Neural-network predictions (not first-principles results):

ML-HSE06 with spin-orbit coupling where it matters, averaged at 300 K, over all directions run on Nd2In2SeS3 (P63/mmc) finished: direction-averaged hole mass from HSE06 = 0.33 m_0
ML-r2SCAN+rVV10 run on Ge5Cs4As2O5Sr (P21/c) finished: hole mass = 1.50 m_0
ML-DFT-r2SCAN run on Nd2Ag2O2SeS (#99) finished: hole mass = 0.80 m_0
ML-r2SCAN+rVV10 run on RbLi2ScBr6 (Amm2) finished: hole mass = 2.34 m_0
ML-DFT-r2SCAN run on SnYF6 (#2) finished: hole mass = 6.7 m_0
ML-r2SCAN+rVV10 run on TlAgPb2Cl6 (#146) finished: hole mass = 3.04 m_0
ML-DFT-r2SCAN run on BaPbTi2O6 (C2/m) finished: hole mass = 1.60 m_0
ML-r2SCAN+rVV10 run on ordered Cs0.375Rb0.625H (#166) finished: hole mass = 0.80 m_0